## PdBiSb (P42/mmc, No. 131)
ML-r2SCAN meta-GGA results
universal elastic anisotropy index: 1.38

## CrSeS (C2/m, No. 12)
ML-r²SCAN+rVV10 results
universal elastic anisotropy index: 4.4

## La4SiAsTe2 (P2/m, No. 10)
ML-r²SCAN+rVV10 results
universal elastic anisotropy index: 1.34

## NRuNiGe2 (I-4m2, No. 119)
ML-r2SCAN meta-GGA results
universal elastic anisotropy index: 0.69

## VNb6Ga (C2/c, No. 15)
ML-r2SCAN meta-GGA results
universal elastic anisotropy index: 0.33

## SrCoNiSi2 (I-4m2)
ML-r2SCAN meta-GGA results
universal elastic anisotropy index: 1.00

## Sr3Au4Al2 (C2/m, No. 12)
ML-r2SCAN meta-GGA results
universal elastic anisotropy index: 0.79

## ZnNiP4 (P2/m)
ML-r2SCAN meta-GGA results
universal elastic anisotropy index: 1.06

## ZrInSe (P3m1, No. 156)
ML-r²SCAN+rVV10 results
universal elastic anisotropy index: 3.2

## La3HfP4 (Cmmm, No. 65)
ML-r2SCAN meta-GGA results
universal elastic anisotropy index: 0.71

## RhPdF6 (P-1, No. 2)
ML-r2SCAN meta-GGA results
universal elastic anisotropy index: 4.9

## CaLaNi4Si2 (P-6m2, No. 187)
ML-r2SCAN meta-GGA results
universal elastic anisotropy index: 2.24